compound	space group	method	bulk elastic modulus [GPa]
Li2Al2TiSiO8	R3	ML-DFT (r2SCAN)	98